Throughout this document, values are a machine-learned model's estimates of what the named functional would produce, not calculations or measurements. Some random noise has been added.

The short answer is that the estimated HSE pair binding energy for neutral pair from neutral constituents (positive = bound) for the F_P–Au_i pair in zinc-blende GaP (F-43m, #216) is 3.4 eV.
For Ni2Si(101) covered first with 9.5 oxygen atoms per square nanometre and then with Cu3Au(111) (remark: this method has passed no lab check, and failed one on pairs that react), the interfacial work of separation expected from estimated r2SCAN+rVV10 is 1.0 J/m2.
For the impurity-modified work of separation of W(110) on MoN(10-11) with 9.3 atoms of fluorine per square nanometre between them (remark: not checked against measurements), estimated r²SCAN yields 1.2 J/m2.
Going by estimated HSE, the association energy for neutral pair from neutral constituents (energy cost of separating the pair) for the (Sc<sub>C</sub>–V<sub>C</sub>) defect complex in cubic diamond (C) should be 8.1 eV.
When NbN(001) covered first with 4.1 atoms of phosphorus per square nanometre and then with Re(0001) (remark: this method has passed no lab check, and failed one on pairs that react) is treated with estimated r2SCAN+rVV10, the relaxed work of separation is 1.5 J/m2.
Modelling a Ga atom occupying a Ge lattice site complexed with the C interstitial in zinc blende Si0.5Ge0.5 (F-43m, atomically ordered alloy) with estimated HSE, one finds that the association energy for neutral pair from neutral constituents (energy cost of separating the pair) is about 1.15 eV.
Using estimated r²SCAN, we find that the segregation energy (negative when the best interface site is more stable than a site inside the semiconductor) for an interstitial titanium atom sitting between the Er5Si3 film and the Ge(001) surface (remark: an idealized interface) is -3.23 eV.
Estimated binding energy (positive if they attract) (between neutral defects) for substitutional Au on the Si site neighboring substitutional Ca on the Si site in zinc-blende Si₀.₅Ge₀.₅ (compositionally ordered alloy) (estimated HSE): about 0.8 eV.
